| formula | symmetry | case | theory | remark | result |
|---|---|---|---|---|---|
| SrSnO3(001)/Cd2GeAs4(001) heterointerface | - | - | ML-r2SCAN+rVV10 with HSE06 band edges | - | valence offset (film less substrate) -2.99 eV |
| PbTe3Tl4 | I4/mcm, #140 | - | ML-DFT-r2SCAN | - | predicted band gap 0.36 eV |
| Ba3PtSn3 | C2/m | - | ML-DFT-r2SCAN | - | bulk modulus 35.9 GPa |
| H32C30INO5 | P21 | - | ML-DFT-HSE06 | - | predicted band gap 4.07 eV |
| ZnO(11-20)/Sb2Se3(101) heterointerface | - | - | ML-r2SCAN+rVV10 with HSE06 band edges | - | valence offset (film less substrate) -1.25 eV |
| Ga2Mn2V3 | R-3m, #166 | V/Mn site exchange, charge: 0 | ML-DFT-r2SCAN | - | energy to exchange two nearby atoms 0.16 eV |
| a-SiTiOxNy (Si:Ti = 80:20, O:N = 60:40) | - | - | ML-DFT-r2SCAN | a learned potential made the glass | formation energy -2.11 eV/atom |
| CaSe(100) on top of CrP(100) [Fm-3m], fit 2 | - | - | ML-r2SCAN+rVV10 | this method failed a lab check | work of separation 0.69 J/m² |
| a-Si0.63Ba0.31W0.06O1.75 | - | - | ML-r2SCAN+rVV10 | a learned potential made the glass | formation energy -3.07 eV/atom |
| Ca3Cl12Ge2 | C2/m, #12 | - | ML-DFT-HSE06 | - | predicted band gap 4.78 eV |
| (101) LaO2 surface | I41/a, #88 | from the bulk band edges | ML-DFT-HSE06 | - | ionization potential 5.81 eV |
| Sr6Zn5 | Immm, #71 | - | ML-DFT-r2SCAN | - | predicted band gap 0.00 eV |
| CdSe0.1875Te0.8125/In0.375Ga0.625Sb on CdTe(001) | - | - | ML-HSE06 + SOC | this method failed a lab check | hole barrier from the first layer into the second -0.82 eV |
| Nb3Ir deposited on O-terminated diamond(111) | - | - | ML-DFT-r2SCAN | - | interface energy -3.78 J/m² |
| Y4Pt2Ga5 | I-4m2 | - | ML-DFT-r2SCAN | without LO-TO splitting | highest zone-center phonon 229 cm-1 |
| In0.0625Al0.9375As0.3125P0.6875/SiGe (Ge fraction 0.71875) on Ge(110) | - | - | ML-HSE06 + SOC | this method failed a lab check | hole barrier from the first layer into the second -1.20 eV |
| (11-2) N4SiSr4 surface | P2/m, #10 | - | ML-RPBE | - | adsorption energy of H by RPBE -0.83 eV |
| a-MgZnOxNy (Mg:Zn = 90:10, O:N = 88:12) | - | - | ML-DFT-r2SCAN | a learned potential made the glass | predicted gap with tail states 2.34 eV |
| CuNaSe | P4/nmm, #129 | Se_{Cu}, in the growth that favours it most | ML-r2SCAN with HSE06 band edges | further charges may be stable | formation energy with Fermi level in mid gap 1.85 eV |
| Rh2TaS6 | R-3 | (11-29) surface | ML-r2SCAN+D4 | - | surface energy 0.47 J/m2 |
| Au(111)/1L-HfSe2 contact | - | - | ML-r2SCAN+rVV10 with HSE06 band edges | this method failed a lab check | electron barrier 0.25 eV |
| Ga2LaMg5 | Immm, #71 | - | ML-DFT-r2SCAN | - | plasma frequency 4.05 eV |
| CuPd(110)/YTaO4(−111) (M′-fergusonite structure) | - | - | ML-r2SCAN+rVV10 with HSE06 band edges | - | electron barrier 2.15 eV |
| Pb(110)/1L-WSi2N4 contact | - | - | ML-r2SCAN+rVV10 | - | unrelaxed work of separation 0.29 J/m² |
| BiO2 | I41/amd, #141 | - | ML-DFT-r2SCAN | - | plasma frequency 3.22 eV |
| In0.0625Al0.6875Ga0.25Sb/Al0.6875Ga0.3125As0.4375Sb0.5625 on InAs(001) | - | - | ML-HSE06 + SOC | this method failed a lab check | electron barrier from the first layer into the second -0.20 eV |
| In2PbS4 | C2/m, #12 | Va_{S}, in the growth that favours it most | ML-r2SCAN+rVV10 with HSE06 band edges | further charges may be stable | formation energy with Fermi level in mid gap 0.72 eV |
| Rh3Pt2 | I4/mmm | (112) surface | an ML model of the study of adsorption in HSE06+D4 (starting from r2SCAN's structures) | - | adsorption energy of H by HSE06+D4 -0.82 eV |
| Sc(0001)/GaPO4(01−12) (berlinite structure) | - | - | ML-r2SCAN+rVV10 | this method failed a lab check | work of separation 3.38 J/m² |
| CuScSeS | C2/m | (001) surface | ML-DFT-r2SCAN | - | surface energy 0.42 J/m2 |
| amorphous As64Sc17Sr14Al5 oxynitride with 23% N | - | - | ML-DFT-r2SCAN | a learned potential made the glass | formation energy -2.06 eV/atom |
| Pd3B deposited on GaN(0001) | - | - | ML-r2SCAN with HSE06 band edges | this method failed a lab check | electron barrier 1.22 eV |